Rough figures, taken from calculations and perturbed at random

approximate HSE06 predicts that the O_N substitutional defect as a nearest neighbour of substitutional Mg on the B site in bulk hexagonal BN has a neutral binding energy of 5.99 eV.
approximate HSE06 gives the Y_Hf-Cu_i pair in monoclinic HfO2 a transition level above valence band (+1/0) of 2.85 eV.
approximate HSE06 gives a complex of Be at a Si site and Ge in place of one Si atom in 4H-SiC a pair binding energy for a Fermi level at mid-gap of 0.16 eV.